| Compound | Method | Grain boundary segregation free energy [eV] |
|---|---|---|
| F in Cu at 700 K | ML-r²SCAN | -0.92 |